* crystalline Ta3VN4 on amorphous ZrO2: ML-r2SCAN meta-GGA (remark: a learned potential made the glass; this method failed a lab check) effective work function 3.82 eV
* YZnAg4Pt [#63], neutral Ag vacancy, at the Ag-rich extreme: ML-r2SCAN meta-GGA formation energy 0.66 eV